Surrogate-model predictions

Calculations on cubic Fe(100) with a cubic HfIr3(111) overlayer with surrogate r2SCAN+rVV10 yield a work of separation of 4.4 J/m².
Calculations on cubic C(100) with a cubic ThP(100) overlayer with surrogate r2SCAN+rVV10 (remark: this method failed a lab check: work of separation) yield a work of separation of 3.1 J/m².
With surrogate r2SCAN+rVV10, we obtain for C2/m TaSb2(001) on Fm-3m ScB12(110) a work of separation of 3.6 J/m².
Calculations on tetragonal V5Si3(110) with a cubic HfC(100) overlayer with surrogate r2SCAN+rVV10 yield a work of separation of 3.9 J/m².
With surrogate r2SCAN+rVV10, we obtain for I4/m Ti4O5(100) on Cmcm Nb2B3(010) a work of separation of 2.9 J/m².
Calculations on monoclinic LiTa3O8(010) with a SiO2(001) (I-42d) overlayer with surrogate r2SCAN+rVV10 yield a work of separation of 2 J/m².
With surrogate r2SCAN+rVV10, we obtain for cubic Rb2Te(110) with a SiC(110) (F-43m) overlayer a work of separation of 0.9 J/m².
Calculations on rhombohedral RbSmO2(10-14) with an orthorhombic Pd7Se4(010) overlayer with surrogate r2SCAN+rVV10 (remark: this method failed a lab check: work of separation) yield a work of separation of 1 J/m².